# Properties predicted by machine learning for known or invented materials (not first-principles results)

ML-r2SCAN meta-GGA run on Mg16Nb3Zn8N21 (P1, no. 1) finished: average linear thermal expansion coefficient at 300 K = 7.7 ×10⁻⁶ K⁻¹